These calculated values have been blurred a little, so none is exact

Formula & Symmetry & System & Method & Remark & Result \\
\hline
cubic ZnS (zinc sulphide) & F-43m, cubic & diffusion of the Ca_Zn-V_Zn complex, zinc-blende, 2- charge state & approximate DFT (r2SCAN) & The r2SCAN search in 216 sites also met a path whose top is at only about 1.3 eV & 3D migration barrier 1.61 eV \\
monoclinic Ga2O3 (gallium(III) oxide) & C2/m, monoclinic & diffusion of the Zn_Ga-V_Ga complex, β-phase, 4- charge state & approximate DFT (r2SCAN) & The guest and the vacancy have formal charges of one sign, so they may repel, and be kept together only by the definition & migration barrier along [0 0 1] 2.18 eV \\
monoclinic ZrO2 (zirconium dioxide) & P2_1/c, monoclinic & migration of the chromium interstitial, monoclinic, 3+ charge state, unpaired electrons: 3 & approximate DFT (r2SCAN) & - & migration barrier along [1 0 1] 2 eV \\
SiC & F-43m & Mn migration by the interstitial mechanism, 3C, charge +2, unpaired electrons: 5 & approximate DFT (r2SCAN) & - & 3D migration barrier 2.51 eV \\
MoS2 & P63/mmc & Ru migration by the interstitial mechanism, bulk 2H, charge 0 & approximate DFT (r2SCAN) & At the highest saddle the closed shell isn't the lowest electronic state; If the spin changes on the way, to 2 unpaired electrons, the barrier in r2SCAN could be as low as 0.87 eV; If the spin changes on the way, to 2 unpaired electrons, the barrier in HSE06 could be as low as 0.78 eV & ΔEm for migration in the (0 0 1) plane 1.01 eV \\
tetragonal TiO2 (titanium dioxide) & I4_1/amd, tetragonal & diffusion of the In_Ti-V_Ti complex, anatase, 5- charge state & approximate hybrid DFT (HSE06) & The guest and the vacancy have formal charges of one sign, so they may repel, and be kept together only by the definition & migration barrier along [0 1 0] 2.44 eV \\
BN & P63/mmc & La migration by the interstitial mechanism, hexagonal, charge +3 & approximate DFT (r2SCAN) & - & ΔEm for migration in the (0 0 1) plane 0.13 eV \\
HfO2 & Pca21 & Ru migration by the interstitial mechanism, polar orthorhombic, charge +2 & approximate hybrid DFT (HSE06) & - & migration barrier along [0 0 1] 4.03 eV \\
hexagonal WSe2 (tungsten diselenide) & P6_3/mmc, hexagonal & migration of the indium interstitial, bulk 2H, 1+ charge state & approximate DFT (r2SCAN) & r2SCAN's barrier changed by -0.24 eV from the smaller supercell to the larger, so it may not be converged in the cell's size & ΔEm for migration in the (0 0 1) plane 1.2 eV \\
Y2O3 & Ia-3 & La migration by the vacancy mechanism, bixbyite, on Y's site, paired with a vacancy of Y, charge -3 & approximate hybrid DFT (HSE06) & - & 3D migration barrier 3.23 eV \\
ZnO & P63mc & Al migration by the vacancy mechanism, wurtzite, on Zn's site, paired with a vacancy of Zn, charge -1 & approximate hybrid DFT (HSE06) & - & ΔEm for migration in the (0 0 1) plane 1.95 eV \\
cubic ZnTe (zinc telluride) & F-43m, cubic & diffusion of the Na_Zn-V_Zn complex, zinc-blende, 3- charge state & approximate hybrid DFT (HSE06) & The guest and the vacancy have formal charges of one sign, so they may repel, and be kept together only by the definition; In r2SCAN a form with the empty site further from the guest, or the host further rearranged, lies up to 0.2 eV below the lowest compact form & 3D migration barrier 1.38 eV \\
rhombohedral LaAlO3 (LAO) & R-3c, rhombohedral & migration of the calcium interstitial, rhombohedral, 2+ charge state & approximate DFT (r2SCAN) & - & migration barrier along [1 2 -1] 1.24 eV \\
rhombohedral LiTaO3 (lithium tantalate) & R3c, rhombohedral & migration of the carbon interstitial, rhombohedral, 4+ charge state & approximate DFT (r2SCAN) & In r2SCAN a form with the displaced host atom further from the guest, or the host further rearranged, lies up to 0.2 eV below the lowest compact form & 3D migration barrier 1.89 eV \\
cubic GaP (gallium phosphide) & F-43m, cubic & migration of the zinc interstitial, zinc-blende, neutral charge state & approximate DFT (r2SCAN) & - & 3D migration barrier 1.21 eV \\
tetragonal SnO (tin monoxide) & P4/nmm, tetragonal & migration of the copper interstitial, tetragonal, 1+ charge state & approximate hybrid DFT (HSE06) & - & ΔEm for migration in the (0 0 1) plane 0.9 eV \\
cubic CaF2 (calcium fluoride) & Fm-3m, cubic & migration of the nitrogen interstitial, fluorite-type, 1+ charge state, unpaired electrons: 2 & approximate DFT (r2SCAN) & - & 3D migration barrier 0.99 eV \\
cubic ZnSe (zinc selenide) & F-43m, cubic & migration of the nitrogen interstitial, zinc-blende, 1+ charge state, unpaired electrons: 2 & approximate DFT (r2SCAN) & If the spin changes on the way, to 0 unpaired electrons, the barrier in r2SCAN could be as low as 0.99 eV; If the spin changes on the way, to 0 unpaired electrons, the barrier in HSE06 could be as low as 1.06 eV; In r2SCAN, in the smaller cell, this record's own spin lies at only 0.99 eV at the highest saddle of the path with 0 unpaired electrons & 3D migration barrier 1.35 eV \\
monoclinic Al2O3 (aluminum oxide) & C2/m, monoclinic & migration of the nickel interstitial, θ-phase, 2+ charge state, unpaired electrons: 2 & approximate DFT (r2SCAN) & - & migration barrier along [0 1 0] 0.81 eV \\
cubic Y3Al5O12 (YAG) & Ia-3d, cubic & migration of the hafnium interstitial, garnet, 2+ charge state & approximate DFT (r2SCAN) & - & 3D migration barrier 2.49 eV \\
monoclinic InGaZnO4 (IGZO) & P2/m, monoclinic & migration of the magnesium interstitial, ordered crystalline, 2+ charge state & approximate DFT (r2SCAN) & - & migration barrier along [0 1 0] 0.68 eV \\
hexagonal AlN (aluminum nitride) & P6_3mc, hexagonal & migration of the sodium interstitial, wurtzite, 1+ charge state & approximate DFT (r2SCAN) & r2SCAN's barrier changed by +0.40 eV from the smaller supercell to the larger, so it may not be converged in the cell's size & ΔEm for migration in the (0 0 1) plane 1.55 eV \\
hexagonal Co (cobalt) & P6_3/mmc, hexagonal & diffusion of the Cu_Co-V_Co complex, hcp & approximate DFT (r2SCAN) & - & 3D migration barrier 0.94 eV \\
cubic MgO (magnesium oxide) & Fm-3m, cubic & migration of the beryllium interstitial, rock-salt, 2+ charge state & approximate DFT (r2SCAN) & - & 3D migration barrier 2.49 eV \\
cubic Cu2O (copper(I) oxide) & Pn-3m, cubic & migration of the hafnium interstitial, cuprite, 2+ charge state & approximate DFT (r2SCAN) & At the lowest form or the saddle a carrier is only weakly bound, and spreads over much of the supercell; The lowest form's or the saddle's largest moves, in the smaller cell and then in HSE06, add up to over 0.8 Å, so HSE06's value is less sure; At the highest saddle the closed shell isn't the lowest electronic state & 3D migration barrier 0.8 eV \\
hexagonal BeO (beryllium oxide) & P6_3mc, hexagonal & diffusion of the Cu_Be-V_Be complex, wurtzite, 2- charge state, unpaired electrons: 1 & approximate hybrid DFT (HSE06) & - & ΔEm for migration in the (0 0 1) plane 2.37 eV \\
orthorhombic TiSi2 (titanium disilicide) & Fddd, orthorhombic & migration of the oxygen interstitial, C54 & approximate DFT (r2SCAN) & - & migration barrier along [1 0 0] 0.65 eV \\
cubic InP (indium phosphide) & F-43m, cubic & migration of the magnesium interstitial, zinc-blende, 2+ charge state & approximate DFT (r2SCAN) & - & 3D migration barrier 0.81 eV \\
YOF & R-3m & Ca migration by the vacancy mechanism, rhombohedral, on Y's site, paired with a vacancy of Y, charge -4 & approximate hybrid DFT (HSE06) & The guest and the vacancy have formal charges of one sign, so they may repel, and be kept together only by the definition & ΔEm for migration in the (0 0 1) plane 3.15 eV \\
cubic Si (silicon) & Fd-3m, cubic & migration of the zinc interstitial, diamond-cubic, neutral charge state & approximate hybrid DFT (HSE06) & - & 3D migration barrier 1.36 eV \\
cubic Sc2O3 (scandia) & Ia-3, cubic & diffusion of the F_O-V_O complex, bixbyite, 1+ charge state & approximate DFT (r2SCAN) & At the highest saddle the closed shell isn't the lowest electronic state & 3D migration barrier 2.96 eV \\
trigonal La2O3 (lanthana) & P-3m1, trigonal & migration of the tantalum interstitial, hexagonal, 5+ charge state & approximate DFT (r2SCAN) & - & ΔEm for migration in the (0 0 1) plane 1.81 eV \\